A fitted model's guesses for possibly hypothetical materials (not first-principles results)

ML-r²SCAN+rVV10 with HSE06 band edges predicts that I-42m Cu2HgGeS4(001) covered by Fm-3m NaCl(100) has a valence offset (film less substrate) of -2.7 eV.
ML-r2SCAN meta-GGA gives Ti2AlC on Si(111) an interface energy of -0.4 J/m².
ML-r²SCAN+rVV10 with HSE06 band edges predicts that Va(Fr) in VAgFr2Se4 [Fdd2] (remark: further charges may be stable) has a transition level above valence band (0/-1) of 0.4 eV.
ML-r2SCAN meta-GGA predicts that the La3In5 (0 1 2) surface [Pmma] has a surface energy of 0.8 J/m².
ML-r²SCAN+rVV10 predicts that AgCsHIO [Cm] has a hole mass of 1.1 m_e.
ML-r²SCAN+rVV10 predicts that the As(0001)–ML GaS interface has a unrelaxed work of separation of 0.2 J/m².
ML-HSE06+SOC gives InSb0.4375P0.5625/In0.3125Ga0.6875As0.25Sb0.75 (substrate: In0.25Al0.75Sb(001)) (remark: this method failed a lab check) a hole barrier from the first layer into the second of -0.3 eV.
ML-r2SCAN meta-GGA predicts that the PdAg6Cr3Al3Sc2 (0 0 1) surface [Cmcm] has a surface energy of 1.2 J/m².
ML-r2SCAN meta-GGA predicts that Co2Ca2Br [P63/mmc] has a shear modulus of 26 GPa.
ML-r²SCAN+rVV10 predicts that monolayer WSSe (Se side down) on Ti2CCl2 has a unrelaxed work of separation of 0.3 J/m².
ML-r2SCAN meta-GGA predicts that Cu9B60O20 [P21] has a bulk modulus of 207 GPa.
ML-r²SCAN+rVV10 gives non-crystalline 60.5Al2O3–14.9Y2O3–24.6HfO2 (mol%) (remark: a learned potential made the glass) a density of 4.6 g/cm³.
ML-r²SCAN+rVV10 predicts that C2H5O6As [P21/c] has a hole mass of 12 m_e.
ML-r²SCAN+rVV10 predicts that CH3N5OZn [Pbcm] has a mean electron effective mass of 3 electron masses.
ML-r²SCAN+rVV10 predicts that amorphous Si55Li25Na20 oxide (remark: a learned potential made the glass) has a formation energy of -2.8 eV/atom.
ML-HSE06 hybrid DFT predicts that C(B) in Tl3BSe3 [P21/m] (remark: further charges may be stable) has a transition level above valence band (0/-1) of 0.6 eV.
ML-r2SCAN meta-GGA predicts that the O–Pu antisite pair in PuO2 (plutonium dioxide) [P41212] (charge: 0) has an energy to exchange two nearby atoms of 10.0 eV.
ML-r2SCAN meta-GGA predicts that La2Ni3/AlGaN2(000-1) has an interface energy of 0.2 J/m².
ML-r²SCAN+rVV10 with HSE06 band edges gives C2/c LaNbO4(110) covered by P-4m2 CdZnTe2(001) [zincblende (100)], coincidence cell 3 a valence offset (film less substrate) of 2.6 eV.
ML-r²SCAN+rVV10 gives MnBiCsCl6 [P312] a mean electron effective mass of 1.4 electron masses.
ML-HSE06 hybrid DFT gives non-crystalline As48Sb8Se26Te18 (remark: a learned potential made the glass) an estimated gap without tail states of 1.7 eV.
ML-r²SCAN+rVV10 predicts that I4/mmm Gd2BiO2(001)/Pm-3m SrSnO3(110), coincidence cell 2 (remark: this method failed a lab check) has a work of separation of 3.3 J/m².
ML-r²SCAN+U gives Fe2ZnBaF10 [P2/m] a shear modulus of 32 GPa.
ML-r2SCAN meta-GGA predicts that the Ag–Pt antisite pair in ZnAgPt2 [R-3m] (charge: 0) has an energy to exchange two nearby atoms of 0.1 eV.